Machine-learning estimates, not calculations

Crystal; Space group; Case; Functional; Result
HfO2; Pca21; Nb on Hf's site next to Ta on Hf's site; surrogate HSE06 hybrid DFT; E_b (neutral defects, > 0 is attractive) 0.52 eV
3C-SiC; F-43m; Cl on C's site next to interstitial O; ML-predicted HSE06 hybrid DFT; E_b (Cl_C••• + O_i× ⇌ (Cl_C-O_i)•••, > 0 is attractive) 0.08 eV